These calculated values have been blurred a little, so none is exact.

For Bi in place of Ge or Si at the interface of Si0.75Ge0.25 on Si(110) (1.19×10¹⁴ per cm²) (remark: the alloy is an ordered stand-in), we find the approximate HSE06 relative energy (Ge site in the 2nd atomic layer of Si0.75Ge0.25 vs. main interface site) to be -0.06 eV.
If approximate r2SCAN+rVV10 is used for I4/mmm La2O2Te(102) on P-3m1 SrZn2P2(10-11), the resulting interfacial work of separation is about 0.20 J/m2.
The entry for Ga migration by the interstitial mechanism in SiO2 (P3221, α-quartz, charge +3) records the approximate r²SCAN migration barrier ΔEm in all three dimensions (upper limit) as about 1.51 eV.
System: La on Hf's site next to a vacancy of O in HfSiO4 (I41/amd); functional: approximate HSE06; Eb for neutral pair from neutral constituents (> 0 is attractive): about 3.4 eV.
For P for Ge in plane 2 (site 1, with 2 Ge and 2 Si as neighbours) at a contact of amorphous Ti0.50(Si,Ge)0.50 on Si0.5Ge0.5, sample 2, we find the approximate HSE06 with spin–orbit coupling change in electron barrier height (ΔΦB,n) to be about -0.12 eV.
We consider Cu on BAs(110) (remark: this method failed a lab check: a barrier's change between two contacts on one III–V crystal; this method failed a lab check: a barrier's change between two nitrides or other such compounds on Si or Ge), for which the approximate r2SCAN with HSE06 band edges n-type barrier height is about 1.49 eV.
Result for the AuZr/Al2O3 interface (remark: a learned potential made the glass), approximate r²SCAN level, work of adhesion Wad for rigid separation: 2.56 J/m2.
We report the approximate r2SCAN+rVV10 interfacial work of separation for hexagonal TaSi2(10-10) on an orthorhombic Sb2S3(100) substrate (remark: this method failed a lab check: work of separation) as 1.26 J/m2.
